Surrogate-model predictions

## film of BaPd(111) on TaN(101̄0) (P6̄m2)
ML-predicted r2SCAN+rVV10 results
work of separation: 1.62 J/m²

## film of NbRu(110) on ZrSe₃(001)
ML-predicted r2SCAN+rVV10 results
remark: this method failed a lab check: work of separation
work of separation: 2.41 J/m²